amorphous Si93Ta7 oxynitride with 27% N | ML-r²SCAN (remark: a learned potential made the glass) | estimated bandgap energy with band tails included: 2.69 eV
calcium ruthenium rhenium oxide Ca24Ru5ReO36 [P-3], (0001) face | ML-r²SCAN | E_vac − E_VBM: 2.98 eV
amorphous germanium-antimony-tellurium (7 at.% Ge, 10 at.% Sb and 83 at.% Te) | ML-r2SCAN+rVV10 (remark: a learned potential made the glass) | formation energy per atom: 0.08 eV per atom
orthorhombic NiSi (011)/cubic ZrO2 (111) Schottky contact, lattice match 2 | ML-r2SCAN+rVV10 with HSE06 band edges (remark: this method failed a lab check) | Schottky barrier height for electrons: 0.91 eV
AlGaN2 (000-1) with a ScNi2 overlayer | ML-r2SCAN with HSE06 band edges (remark: this method failed a lab check) | Schottky barrier height for electrons: 1.23 eV
Y-Ga compound YGa [Pnma] | ML-r²SCAN | plasma energy ħω_p: 2.85 eV
GaAs (110) with a Pd3Pb overlayer | ML-r2SCAN with HSE06 band edges (remark: this method failed a lab check) | Schottky barrier height for electrons: 0.69 eV
tetragonal BiOCl (001)/tetragonal SrWO4 (112) junction | ML-r2SCAN+rVV10 with HSE06 band edges | valence band lineup (film measured from the substrate): -0.01 eV